# ML estimates for materials that may not exist

orthorhombic CrNbO₄ (chromium niobate) (Pnc2, #30) by ML-r2SCAN+U → density-of-states mass m_d* for holes 4.4 m_e
ScMoAl (Amm2) by ML-r²SCAN → bulk modulus under hydrostatic loading 128 GPa
trigonal SiNCl (P3m1, #156) by ML-r²SCAN → predicted E_g^dir 5.56 eV
monoclinic Sr(O₂)₂ (strontium superoxide) (P2₁/c, #14), (112) slab, from the bulk band edges by ML-r²SCAN → CBM depth below vacuum 4.72 eV
tetragonal CuPtNbO₆ (P4₂nm, #102) by ML-r2SCAN+U → predicted E_g (with SOC) 0.10 eV
monoclinic LaSc₂Ga₆Ru₂Rh₄ (C2/m, #12) by ML-r²SCAN → reflectivity for light of wavelength 633 nm 53.2 %
tetragonal In₂SnTe(101) surface (I4̄2d, #122) by ML-r2SCAN+rVV10 → predicted surface gap 0.08 eV
tetragonal DyBi₂O₄Br (P4/mmm, #123) by ML-r²SCAN → second-order elastic constant C11 181 GPa